Values estimated by a neural network for real and hypothetical materials:

Ho$_{2}$O$_{2}$Se(0001)/Bi$_{2}$Al$_{4}$O$_{9}$(100) heterointerface | ML-r2SCAN+rVV10 with HSE06 band edges (remark: 4f levels left out) | barrier height for holes going from Ho$_{2}$O$_{2}$Se to Bi$_{2}$Al$_{4}$O$_{9}$: 1.1 eV